# ML estimates

With ML-r2SCAN meta-GGA, we obtain for Sm2Ir2Cd (space group Immm) (remark: 4f levels left out) an estimated band gap E_g of 0.00 eV.

Calculations on GeAsSe glass (atomic ratio Ge:As:Se = 26:16:58) with ML-r²SCAN+rVV10 (remark: a learned potential made the glass) yield a Young's modulus E of 17.9 GPa.